crystal & space group & functional & isotopically pure average lattice thermal conductivity at 300 K (r2SCAN, BTE) [W/(m K)] \\
\hline
Ge$_3$As$_2$Se$_6$ & R$\bar{3}$m & ML-r2SCAN & 1.35 \\